Values estimated by a neural network for real and hypothetical materials (not first-principles results)

[ML-r2SCAN+rVV10 with HSE06 band edges] TiN(100)/YOF(0001) (remark: this method failed a lab check): n-SBH = 1.4 eV
[ML-r2SCAN+rVV10 with HSE06 band edges] Co2Si(100)/RbAgO(110) (remark: this method failed a lab check): n-SBH = 0.5 eV
[ML-r2SCAN+rVV10 with HSE06 band edges] Au(111)/InBr(110) (remark: this method failed a lab check): n-SBH = 1.0 eV
[ML-r2SCAN+rVV10 with HSE06 band edges] Ni3Sn4(100)/Li2O(111), lattice match 2 (remark: this method failed a lab check): n-SBH = 3.7 eV
[ML-r2SCAN+rVV10 with HSE06 band edges] YP(100)/Sr2TiO4(001) (remark: this method failed a lab check): n-SBH = 0.5 eV
[ML-r2SCAN+rVV10 with HSE06 band edges] Na(110)/Cu2HgSiTe4(001) (remark: this method failed a lab check): n-SBH = 0.1 eV
[ML-r2SCAN+rVV10 with HSE06 band edges] Pa-3 PdSb2(111) on P-31m InSiTe3(0001) (remark: this method failed a lab check): n-SBH = 0.1 eV
[ML-r2SCAN+rVV10 with HSE06 band edges] Pm-3m Ba3SnO(100) on Cmcm Sr2Ta2O7(010) (remark: this method failed a lab check): n-SBH = 0.1 eV
[ML-r2SCAN+rVV10 with HSE06 band edges] NbIr(101)/Li3Sb(100), lattice match 3 (remark: this method failed a lab check): n-SBH = 0.6 eV
[ML-r2SCAN+rVV10 with HSE06 band edges] TiN(100)/RuGa2(001) (remark: this method failed a lab check): n-SBH = 0.8 eV
[ML-r2SCAN+rVV10 with HSE06 band edges] RuAl(110)/SrS(100) (remark: this method failed a lab check): n-SBH = 0.8 eV
[ML-r2SCAN+rVV10 with HSE06 band edges] Mg(0001)/ThSe2(001) (remark: this method failed a lab check): n-SBH = 0.0 eV
[ML-r2SCAN+rVV10 with HSE06 band edges] Fd-3m TiW(111) [bcc (111)] on R-3m B(01-12) (remark: this method failed a lab check): n-SBH = 1.1 eV
[ML-r2SCAN+rVV10 with HSE06 band edges] Im-3m Ta(100) on P63mc AlN(10-10) (remark: this method failed a lab check): n-SBH = 2.3 eV
[ML-r2SCAN+rVV10 with HSE06 band edges] Ru2Si(100)/Rb2Se(111) (remark: this method failed a lab check): n-SBH = 0.2 eV
[ML-r2SCAN+rVV10 with HSE06 band edges] Hf3AlN(001)/Ga4GeO8(20-1) (remark: this method failed a lab check): n-SBH = 0.3 eV